Surrogate-model predictions

AgScO<sub>2</sub>(0001) on BeAl<sub>2</sub>O<sub>4</sub>(100) by surrogate r2SCAN+rVV10 -> work of separation 1.88 J m-2